Machine-learning estimates, not calculations

[ML-r2SCAN+rVV10] P4/mmm NbIr(101) on P6/mmm VB2(10-12): work of separation = 4.57 J/m²
[ML-r2SCAN+rVV10] Pnma Cr3C(001) on C2/c BiVO4(110) (remark: this method failed a lab check: work of separation): work of separation = 2.06 J/m²
[ML-r2SCAN+rVV10] NbRu (101) grown on Pt2Ge3 (100): work of separation = 3.56 J/m²
[ML-r2SCAN+rVV10] Mo3B2 (110) grown on orthorhombic CsPbBr3 (010) (remark: this method failed a lab check: work of separation): work of separation = 1.45 J/m²